ML-r2SCAN gives SrGa2Cu3Ru3Rh (space group Cmcm, no. 63) a (ρλ)_max (worst transport axis) of 40.6 ×10⁻¹⁶ Ω m².

ML-r2SCAN predicts that Re4Mn (space group R-3m, no. 166) has a (ρλ)_max (worst transport axis) of 13.4 ×10⁻¹⁶ Ω m².

ML-r2SCAN predicts that Sr8Mn3N8 (space group C2/m, no. 12) has a (ρλ)_max (worst transport axis) of 220 ×10⁻¹⁶ Ω m².

ML-r2SCAN predicts that BaCrN3 (space group P21/m, no. 11) has a (ρλ)_max (worst transport axis) of 296 ×10⁻¹⁶ Ω m².

ML-r2SCAN gives Mg2PtSi (space group P63/mmc, no. 194) a (ρλ)_max (worst transport axis) of 78 ×10⁻¹⁶ Ω m².

ML-r2SCAN gives Hf3ZrCu2 (space group P4mm, no. 99) a (ρλ)_max (worst transport axis) of 31.9 ×10⁻¹⁶ Ω m².

ML-r2SCAN predicts that Ti4GeSnC2 (space group P-6m2, no. 187) has a (ρλ)_max (worst transport axis) of 33.1 ×10⁻¹⁶ Ω m².

ML-r2SCAN predicts that Er4Re6Ge10BW4 (space group P1, no. 1) has a (ρλ)_max (worst transport axis) of 60 ×10⁻¹⁶ Ω m².

ML-r2SCAN predicts that La16Mn3FeCu2 (space group P-6m2, no. 187) has a (ρλ)_max (worst transport axis) of 42.9 ×10⁻¹⁶ Ω m².

ML-r2SCAN gives Y6MnSr5 (space group Cmmm) a (ρλ)_max (worst transport axis) of 62 ×10⁻¹⁶ Ω m².

ML-r2SCAN gives BaIr2Al2 (space group P4/nmm, no. 129) a (ρλ)_max (worst transport axis) of 51 ×10⁻¹⁶ Ω m².

ML-r2SCAN gives MgAl3Zn2Ni6 (space group P-6m2, no. 187) a (ρλ)_max (worst transport axis) of 15.8 ×10⁻¹⁶ Ω m².

ML-r2SCAN predicts that CaAg3In2 (space group P63/mmc, no. 194) has a (ρλ)_max (worst transport axis) of 16.6 ×10⁻¹⁶ Ω m².

ML-r2SCAN predicts that Hf2Mn7 (space group C2/m, no. 12) has a (ρλ)_max (worst transport axis) of 47.4 ×10⁻¹⁶ Ω m².

ML-r2SCAN gives Y3MgAg2 (space group Cmmm, no. 65) a (ρλ)_max (worst transport axis) of 19.4 ×10⁻¹⁶ Ω m².

ML-r2SCAN predicts that Co4RhPt3 (space group C2/m, no. 12) has a (ρλ)_max (worst transport axis) of 11.5 ×10⁻¹⁶ Ω m².